Output of a DFT surrogate (not first-principles results)

Calculations on K1 Na1 O10 Pd1 Si4 (space group No. 9) with ML-DFT-HSE06 yield an estimated energy gap of 4.1 eV.

With ML-DFT-HSE06, we obtain for Ba1 Mg1 O6 S1 Sr1 (space group No. 216) an estimated energy gap of 4.9 eV.

With ML-DFT-HSE06, we obtain for Ca1 Mg1 N4 Si2 (space group No. 160) an estimated energy gap of 2.9 eV.

Calculations on Cd1 Mg4 Se5 (space group No. 119) with ML-HSE06+D3 yield an estimated energy gap of 3.0 eV.

With ML-DFT-HSE06, we obtain for SrIr4S8 (space group C2/m) an estimated energy gap of 1.8 eV.

Calculations on Ag1 Cu3 Hf3 N8 Ta1 (space group No. 2) with ML-G₀W₀@HSE06 with spin-orbit coupling yield an estimated energy gap of 1.3 eV.

Calculations on Na5 O5 Sb1 (space group No. 12) with ML-PBE0 yield an estimated energy gap of 4.2 eV.

Calculations on Al1 As1 O6 Si1 (space group No. 102) with ML-DD-RSH-CAM with spin-orbit coupling yield an estimated energy gap of 6.6 eV.